Estimated by a model fitted to DFT

ML-predicted HSE06 predicts that substitutional Ga on the Hf site paired with substitutional La on the Zr site at nearest-neighbour distance in Hf0.5Zr0.5O2 in hafnia's polar orthorhombic form, with Hf and Zr in alternate (001) planes (remark: shallow levels aren't counted) has a -2/-4 level relative to the VBM of 5.45 eV.